Surrogate-model predictions for materials that may not exist:

Crystal  Symmetry  System  Theory  Remark  Result
monoclinic In<sub>2</sub>TeO<sub>5</sub>  C2/c  -  ML-r2SCAN meta-GGA  without LO-TO splitting  highest zone-center phonon frequency 713 cm⁻¹
rhombohedral LaOF(0001) surface  R-3m  -  ML-r2SCAN meta-GGA  -  surface energy 0.5 J/m²
cubic SnU<sub>3</sub>Rb<sub>4</sub>O<sub>12</sub>  Im-3m  -  ML-r2SCAN meta-GGA  -  hole mass 18 m_e
amorphous Zr<sub>65</sub>Mo<sub>15</sub>Cu<sub>20</sub>  -  -  ML-r2SCAN meta-GGA  a learned potential made the glass; the modulus is about 15% above a fully relaxed glass's  Young's modulus 73 GPa
rhombohedral P  R-3m  single bismuth impurity atom  ML-r2SCAN+rVV10  -  heat of solution from its element 1.5 eV
amorphous 78.8SiO<sub>2</sub>-12.7B<sub>2</sub>O<sub>3</sub>-8.5Li<sub>2</sub>O (mol%)  -  -  ML-r2SCAN meta-GGA  a learned potential made the glass  static dielectric constant 4.3
amorphous Se<sub>64</sub>C<sub>27</sub>O<sub>9</sub> (2.788 g/cm3)  -  -  ML-r2SCAN+rVV10  a learned potential made the glass  Young's modulus 49 GPa
Ba2Fe3O8  P-1  (01-1) surface  ML-r2SCAN meta-GGA  -  surface energy 0.6 J/m²
trigonal Cr<sub>2</sub>RbCs<sub>3</sub>O<sub>8</sub>  P-3m1  -  ML-r2SCANh  -  electronic permittivity 2.7
SrAs2  P21/c  -  ML-HSE06 hybrid DFT  -  electronic permittivity 10
PbTi3O7  C2/c  interstitial H  an ML model of the study of a defect (r2SCAN, against HSE06's band edges, with one trapped carrier's self-interaction removed)  further charges may be stable  defect's formation energy in mid-gap, under the growth that favours it 0.3 eV
rhombohedral Sb<sub>4</sub>S<sub>3</sub>  R-3m  -  ML-r2SCAN+D4  -  bulk modulus 32 GPa
Sr2ScGaSe5  Cmc21  -  ML-r2SCAN meta-GGA  -  hole mass 1.1 m_e
cubic Al<sub>5</sub>Gd<sub>3</sub>O<sub>12</sub>  Ia-3d  pair of Al_Gd and Gd_Al antisite defects, charge: 0  ML-r2SCAN meta-GGA  -  energy to exchange two nearby atoms 3.6 eV
rhombohedral In<sub>4</sub>C<sub>2</sub>Pb  R-3m  -  ML-r2SCAN meta-GGA  -  plasma frequency 5.5 eV
stannite-type SnCdCu<sub>2</sub>Te<sub>4</sub>  -  substitutional lithium on the cadmium site (Li<sub>Cd</sub>)  ML-HSE06 hybrid DFT  further charges may be stable  transition level above valence band (0/-1) 0.0 eV
GaP(110) deposited on tetragonal BaTiO<sub>3</sub>(110), fit 2  -  -  ML-r2SCAN+rVV10 with HSE06 band edges  -  valence offset (film less substrate) 3.1 eV
orthorhombic SnGaZn<sub>2</sub>SiAs<sub>5</sub>  C222<sub>1</sub>  -  ML-r2SCAN meta-GGA  -  electronic permittivity by r2SCAN 12
monolayer α-In2Se3 (tetrahedral In down) on VTe2  -  -  ML-r2SCAN+rVV10  -  unrelaxed work of separation 0.2 J/m²
cubic Ta<sub>3</sub>AgBa<sub>4</sub>O<sub>12</sub>  Im-3m  -  ML-r2SCAN meta-GGA  -  shear modulus 65 GPa
rhombohedral W<sub>4</sub>Pb<sub>3</sub>FeO<sub>16</sub>(10-11) surface  R-3m  -  ML-r2SCAN+U+rVV10  -  surface energy 0.6 J/m²
orthorhombic Ge<sub>2</sub>AsN<sub>3</sub>  Imm2  temperature: 300  ML-r2SCAN meta-GGA  -  mean lattice thermal conductivity with one isotope of each element at 300 K by the Boltzmann equation in r2SCAN 42 W/(m K)
P63/mmc Zn(0001) on R-3m B6As(01-12)  -  -  ML-r2SCAN+rVV10 with HSE06 band edges  this method failed a lab check  electron barrier 1.5 eV
monoclinic Mg<sub>2</sub>La<sub>4</sub>Ca<sub>9</sub>Si<sub>3</sub>H<sub>22</sub>  C2  -  ML-r2SCAN meta-GGA  -  mean electron effective mass 1.2 electron masses
hexagonal TiSe<sub>2</sub>  P6<sub>3</sub>mc  diffusion of interstitial selenium, path: the easiest  ML-r2SCAN+rVV10 on a learned potential's paths  -  migration barrier 0.4 eV
YZn/3C-SiC(001) contact  -  -  ML-r2SCAN with HSE06 band edges  this method failed a lab check  electron barrier 0.4 eV
PuRh2  Fd-3m  -  ML-r2SCAN meta-GGA  -  bulk modulus 160 GPa
tetragonal SnAlAgSe<sub>4</sub>  I-4  substitutional indium on the aluminum site (In<sub>Al</sub>)  an ML model of the study of a defect (r2SCAN, against HSE06's band edges, with one trapped carrier's self-interaction removed)  further charges may be stable  defect's formation energy in mid-gap, under the growth that favours it 0.1 eV
rhombohedral W<sub>2</sub>PtIrO<sub>12</sub>  R-3  -  ML-r2SCAN meta-GGA  -  predicted band gap 0.0 eV
tetragonal Al<sub>5</sub>CuRh<sub>4</sub>  P4/mmm  -  ML-r2SCAN meta-GGA  -  plasma frequency 4.3 eV
triclinic Ga<sub>2</sub>Ag<sub>2</sub>Se<sub>3</sub>Te  P-1  -  ML-r2SCAN meta-GGA  -  electronic permittivity 8
amorphous 84.8TiO<sub>2</sub>-10.5GeO<sub>2</sub>-4.7Ta<sub>2</sub>O<sub>5</sub> (mol%)  -  -  ML-r2SCAN+rVV10  a learned potential made the glass  density 4.4 g/cm³